At the ML-r²SCAN+rVV10 level, amorphous Zr51Hf27Mg22 oxide (remark: a learned potential made the glass) shows a gravimetric density of 6.3 g cm⁻³.
According to ML-r²SCAN+rVV10, bilayer BaTl2Se4 (remark: this method failed a lab check) has an energy per unit area required to separate the layers of 0.32 J m-2.
According to ML-r²SCAN+rVV10 with HSE06 band edges, Te2O5(100) deposited on ScN(100), fit 2 has a VBO (Te2O5 − ScN) of -2.2 eV.
At the ML-r²SCAN with HSE06 band edges level, a zirconium-on-calcium antisite (Zr_Ca) in CaZr(PO4)2 (Fmmm, no. 69) (in the growth limit that most favours this defect) (remark: further charges may be stable) shows a defect formation energy with E_F halfway between the VBM and CBM of -0.3 eV.
At the ML-r²SCAN level, YbFe6Zn6 (Immm) shows an E_form of -0.1 eV atom⁻¹.
At the ML-r²SCAN level, Ti3TaC4 (Pm-3m) shows an average linear thermal expansivity at room temperature of 6 ppm/°C.
At the ML-r²SCAN+rVV10 with HSE06 band edges level, Ag2MoO4(110) deposited on cubic CsPbBr3(110) shows a VBO (Ag2MoO4 − CsPbBr3) of -1.5 eV.
At the ML-r²SCAN+rVV10 level, the Ti2CCl2–1L GaS interface shows an unrelaxed work of separation W_sep of 0.2 J m-2.
At the ML-r²SCAN level, the (010) surface of La4NiIr3 (Pmm2) shows a vacuum work function of 2.7 eV.
According to ML-r²SCAN, amorphous Si69Al16Zr15 oxynitride with 60% N (remark: a learned potential made the glass) has a static dielectric constant of 10.
According to ML-r²SCAN, amorphous B73Ta27 oxide (remark: a learned potential made the glass) has a static dielectric constant of 7.3.
According to ML-r²SCAN, the V3W/SiO2 interface (remark: a learned potential made the glass; this method failed a lab check) has an effective work function of 4.0 eV.
According to ML-r²SCAN+U, BeMo2O4 (Ima2) has a shear modulus of elasticity of 82 GPa.
According to ML-r²SCAN, BaMg2(AsO4)2 (R-3, no. 148) (temp. 300 K) has a monoisotopic lattice thermal conductivity of 3 W m⁻¹ K⁻¹.
At the ML-r²SCAN+rVV10 level, Cs2Rb6Si4Sn3Pb (C2/c, no. 15) (temperature: 300) shows an isotopically pure average lattice thermal conductivity at room temperature (r2SCAN, BTE) of 0.25 W m⁻¹ K⁻¹.
At the ML-r²SCAN+U level, Eu3U2Sn3O15 (C2/m, no. 12) shows a shear modulus of elasticity of 68 GPa.